Estimates, from a fitted model

For each compound: ML-estimated Debye temperature [K]; ML-estimated mean atomic volume [Å³]; ML-estimated formation enthalpy [eV/at.]; ML-estimated coefficient of thermal conductivity [W/(cm K)]; ML-estimated highest optical phonon frequency [cm⁻¹]
Cd2Sn2PAs3 = 232, 27, -0.16, 0.031, 329
LiCo₂Si = 630, 10.5, -0.38, 0.9, 513
CaNi2Sb2 = 255, 19.7, -0.57, 0.30, 234
Mg₀.₀₂Hf₀.₉₈NbTa = 189, 19.7, -0.06, 0.16, 223
PrCu₄Ge = 303, 15.7, -0.35, 0.19, 253
DyAl₆GaGe₅ = 321, 19.5, -0.23, 0.20, 351
KRh = 159, 32, 0.22, 0.32, 276
In₂V = 260, 20, -0.02, 0.034, 234
V₇Ni = 423, 13.4, -0.10, 0.19, 303
tetragonal GeS₂Zn (I-42d, tetragonal) = 287, 21, -0.64, 0.032, 344
BaBiPd (P63/mmc) = 161, 31, -0.86, 0.10, 160
EuZnSnS4 = 241, 24, -1.24, 0.013, 369
Ta₁.₂Nb₀.₈O₅ = 397, 14.1, -2.96, 0.030, 983
CrSiIr = 423, 13.5, -0.50, 0.08, 431
CoRuTiGe = 429, 13.1, -0.63, 0.11, 267
YbAl₁₃ = 421, 18.1, -0.13, 0.40, 356
LuFe₃Si₂ = 438, 13.8, -0.52, 0.08, 423
Mg₀.₆Ni₀.₄ = 395, 16.6, -0.13, 0.39, 330
SrCo₂Sb₂ = 222, 21, -0.46, 0.11, 243
Ca₂NiGe₃ = 321, 21, -0.56, 0.15, 284
Cs₃H₅N₉ = 179, 16.5, -0.09, 0.013, 3257
Be₄Pt₂S₈ = 363, 16.5, -0.83, 0.08, 588
tetragonal TbGe₄Co₉ (I4/mcm, tetragonal) = 391, 13.1, -0.32, 0.063, 344
MnRh₅Bi = 281, 15.2, -0.15, 0.16, 249
La₀.₀₈Ce₀.₉₂ = 134, 33, -0.08, 0.078, 186
Zr₀.₈₅Tb₀.₁₅ = 258, 24, -0.06, 0.14, 181
EuIn₄Zn = 196, 25, -0.35, 0.16, 167
Pd₀.₇Os₀.₃ = 358, 14.3, 0.09, 0.64, 235
Fe₀.₉₉Co₀.₀₁P = 644, 11.7, -0.54, 0.09, 454
Sr₈Ga₁₅.₃Si₃₀.₇ = 366, 21, -0.24, 0.12, 421
ZnHg₂ = 125, 20, -0.01, 0.37, 126
Cu₂Fe₃As₂O₂ = 273, 13.0, -0.66, 0.039, 469